{"formula": "KAlH4", "sg": "I41/a", "case": "(001) surface, from the bulk band edges", "xc": "ML-hybrid DFT (HSE06)", "VBM depth below vacuum [eV]": 6.90}
{"formula": "AlO2H(100)/TeO2(110) heterojunction", "xc": "ML-r²SCAN+rVV10 with HSE06 band edges", "valence-band edge of AlO2H above that of TeO2 [eV]": -1.29}
{"formula": "B1 Co1 Ir1 P6 Si1", "sg": "No. 7", "xc": "ML-hybrid DFT (HSE06)", "predicted band gap Eg [eV]": 0.12}
{"formula": "Ti6Si2Al", "sg": "P-62m", "xc": "ML-DFT (r2SCAN)", "intrinsic resistivity at 300 K [uOhm cm]": 37.7}
{"formula": "V2O5(001) grown on Pd3Sn(111)", "xc": "ML-r²SCAN+rVV10", "remark": "this method failed a lab check", "interfacial work of separation [J/m2]": 0.99}
{"formula": "solid solution of fluorine in nickel at a temperature of 800 K", "xc": "ML-DFT (r2SCAN)", "GB segregation free energy [eV]": -1.42}
{"formula": "Au2 Ge1 K2 S4", "sg": "No. 35", "xc": "ML-hybrid DFT (HSE06)", "predicted band gap Eg [eV]": 2.66}
{"formula": "S5 Se1 Sr6", "sg": "No. 12", "case": "Sr-site Na, at the chemical potential limit most favorable to the defect", "xc": "ML-r²SCAN+rVV10 with HSE06 band edges", "remark": "further charges may be stable", "defect formation energy with EF halfway between the VBM and CBM [eV]": -0.06}